Calculated results with some random noise added

At the approximate HSE06 level, In replacing a Si atom next to a Fe atom at an interstitial site in silicon shows a transition level above valence band (+1/0) of -0.29 eV.
At the approximate r2SCAN level, As(i), q = +1 in BN (P63/mmc) (hexagonal, unpaired electrons: 2) shows a rate-limiting migration barrier (within the (0 0 1) plane) of 0.14 eV.